In2NbTi2 [No. 12] was studied in ML-DFT (r2SCAN), where its bulk modulus B0 equals 109 GPa.
Within ML-r²SCAN+rVV10, P4/mmm CuAu(101) on I-42d CuInSe2(110) (remark: this method failed a lab check) is found to have a work of separation per unit area of 1.2 J/m2.
Within ML-r²SCAN with HSE06 band edges, a Mg atom occupying a Li lattice site (MgLi) in lithium phosphate (Li3PO4) [No. 31] (remark: further charges may be stable) is found to have a trap level Et − Ev (+1/0) of 7.3 eV.
La0.66Y0.18Ti0.1Si0.06O1.58 glass was studied in ML-DFT (r2SCAN) (remark: a learned potential made the glass), where its predicted gap with tail states equals 3.7 eV.
AlLiS3O6Cl4 [No. 62] was studied in ML-r²SCAN+rVV10, where its CBM effective mass equals 11 m0.
Within ML-r²SCAN+D3, amorphous Ge37Si13Se34S16 (remark: a learned potential made the glass) is found to have a formation energy of -0.2 eV atom⁻¹.
NiY2SiO6 [No. 29] was studied in ML-r²SCAN and HSE06, where its total (electronic + ionic) dielectric constant equals 12.
Within ML-DFT (r2SCAN), Au5Sn/4H-SiC(000-1) is found to have a specific interfacial energy of 1.1 J/m2.
Au3Sc2Rb10Cs5O10 [No. 62] was studied in ML-DFT (r2SCAN), where its electronic part of the relative permittivity (εel) equals 3.6.
Within ML-r²SCAN+D4, GaSiS3 [No. 1] is found to have a modulus of rigidity of 16 GPa.
Pt3Sn(111) on Si2N2O(110) (sinoite structure) was studied in ML-r²SCAN+rVV10 with HSE06 band edges, where its Schottky barrier Φn equals 4.7 eV.
Within ML-r²SCAN+U, LiGaCr4O8 [F-43m] is found to have a CBM effective mass of 1.2 m0.